Task: estimate the ML-HSE06 result for a-Si26.7Zn6.8Y4.1O54.3N8.1 (remark: a learned potential made the glass).
Answer: predicted E_gap (incl. tail states) 4.6 eV

Task: estimate the ML-r2SCAN result for Y4AsP2S(001) surface in P2/m.
Answer: r²SCAN ΔE_ads(O) -1.2 eV

Task: estimate the ML-DD-RSH-CAM result for selenium substituting for fluorine (Se_F) in Na3ScF6 in P21/c (remark: further charges may be stable).
Answer: charge-state transition level (1+/0) referenced to the VBM 6.5 eV

Q: What does ML-r2SCAN give for Ca9Zn3Ge2S14 in P-1?
A: The average lattice thermal conductivity κL at 300 K without isotope scattering (Boltzmann transport equation, r2SCAN) is 1.4 W/mK.